1. Sr3SiSn4Rh2 [Cmcm]: ML-r2SCAN+rVV10 G-modulus 29.9 GPa
2. Mn3Al6Ni2Rh [R-3m]: ML-r²SCAN plasma frequency 3.76 eV
3. amorphous SrHfSiON (24 at.% Sr, 15.1 at.% Hf, 5.3 at.% Si, 37.3 at.% O and 18.4 at.% N): ML-r²SCAN (remark: a learned potential made the glass) static dielectric constant 14.6
4. Zn5HfO4(BiO3)2 [P2/m]: ML-r²SCAN bulk elastic modulus 91 GPa
5. (102) ScGdCr2 surface [P4/mmm]: ML-r²SCAN electron work function 3.40 eV
6. amorphous Hf0.6Y0.4O1.8 on SiGe: ML-r2SCAN with hybrid band edges (remark: a learned potential made the glass; this method failed a lab check) electron tunneling barrier 2.11 eV
7. Ag2CdGeO4 [I-4]: ML-HSE ion-clamped dielectric constant 4.31
8. CeAl2PuO6 [C2]: ML-HSE predicted band gap 2.50 eV
9. Al0.9375Ga0.0625As–ZnSe0.6875Te0.3125 heterointerface on a (001) GaAs substrate: ML-HSE06+SOC (remark: this method failed a lab check) VBO (Al0.9375Ga0.0625As − ZnSe0.6875Te0.3125) -0.10 eV
10. HgBe4Te5 [I-4m2]: ML-r²SCAN ε(0) 10.5
11. Pnma TiSi(210) on P-4m2 InGaP2(100) [zincblende (110)]: ML-r2SCAN+rVV10 with HSE06 band edges (remark: this method failed a lab check) ΦBn 0.78 eV
12. V-terminated VB2(0001) (aluminium diboride type) covered by Mo(110): ML-r2SCAN+rVV10 (remark: this method failed a lab check) work of separation W_sep 5.78 J/m^2
13. Bi2O2(SO3) [Aem2], (100) slab, from the bulk band edges: ML-HSE IP 6.54 eV
14. Sr2ScPaO6 [P21/c], neutral O vacancy, O-rich: ML-r²SCAN energy of formation 6.77 eV
15. (001) Sr2AlO3F surface [P4/nmm]: ML-r²SCAN IP 3.69 eV
16. amorphous Se-Si-Ge (26 at.% Si and 7 at.% Ge, balance Se): an ML model of a learned potential density 3.17 g/cc
17. La4Sc3AlO12 [P21/c], (011) surface: ML-RPBE Ead of N using RPBE 1.68 eV
18. C12H14CaN2O8 [C2/m]: ML-r²SCAN effective mass of electrons 6.4 m₀
19. Zn2Sn3O8 [P4332]: ML-r2SCAN, quasi-harmonic to first order mean linear thermal expansion coefficient at room temperature from r2SCAN 5.1 10⁻⁶/K
20. amorphous Al2O3/largely disordered Ti3Ni interface: ML-r²SCAN (remark: a learned potential made the glass; this method failed a lab check) effective gate work function φm,eff 3.68 eV
21. (001) Li6Si10PdS6 surface [P42/nmc]: ML-r²SCAN surface formation energy 0.33 J/m^2
22. Pr5As2O10Cl [C2/m]: ML-r²SCAN hole mass 5.2 m₀
23. CaRhGaGe2 [I-4m2], neutral rhodium vacancy (V_Rh), Rh-rich limit: ML-r²SCAN energy of formation 1.47 eV
24. La2CoRh [Amm2]: ML-r²SCAN G-modulus 16.3 GPa